Output of a DFT surrogate for real and hypothetical materials (not first-principles results).

1. RbAg2SbS4 [Pmn21]: ML-r²SCAN widest phonon gap 86 cm-1
2. Ti9FeMn2Ba3 [R3m]: ML-r2SCAN+U widest phonon gap 12 cm-1
3. TcTiMn2O6 [Pc]: ML-r2SCAN+U widest phonon gap 18 cm-1
4. Rh3TbC [Pm-3m]: ML-r²SCAN widest phonon gap 130 cm-1
5. TcBaH9 [P63/mmc]: ML-r²SCAN widest phonon gap 723 cm-1
6. Ti2Li6O7 [C2/c]: ML-r²SCAN widest phonon gap 6 cm-1
7. RaAsF7 [P-1]: ML-r²SCAN widest phonon gap 105 cm-1
8. Ba(OH)Br [Pnma]: ML-r2SCAN+rVV10 widest phonon gap 2747 cm-1
9. CaMn2SbSe6 [P1]: ML-r2SCAN+U widest phonon gap 9 cm-1
10. MnSi6O13 [R-3]: ML-r2SCAN+U widest phonon gap 151 cm-1
11. SP2 [I4122]: ML-r²SCAN widest phonon gap 36 cm-1
12. TiBaCa2Se6 [P21]: ML-r2SCAN+U widest phonon gap 33 cm-1
13. CaSi2O5 [Pbam]: ML-r²SCAN widest phonon gap 0 cm-1
14. In2GaAlS4 [I-4]: ML-r2SCAN+rVV10 widest phonon gap 59 cm-1
15. Hf12Po2Se [P-421c]: ML-r²SCAN widest phonon gap 3 cm-1
16. Ag3Ti3Sc3Te14Se4 [P21/m]: ML-r²SCAN widest phonon gap 15 cm-1
17. Ba(NbF6)F [P-1]: ML-r²SCAN widest phonon gap 75 cm-1
18. LiMnSeO5H [P21/c]: ML-r2SCAN+U widest phonon gap 2466 cm-1
19. Ga4Ge10Ir7 [Pnma]: ML-r²SCAN widest phonon gap 0 cm-1
20. Nb3P6TeO24 [P-3]: ML-r²SCAN widest phonon gap 219 cm-1
21. Ba2MgGa2SiRu3 [P213]: ML-r²SCAN widest phonon gap 85 cm-1
22. Sr2SiSe4 [P21/m]: ML-r2SCAN+rVV10 widest phonon gap 143 cm-1
23. magnesium scandium selenide [Fd-3m]: ML-r²SCAN widest phonon gap 14 cm-1
24. LaAu2 [P6/mmm]: ML-r²SCAN widest phonon gap 8 cm-1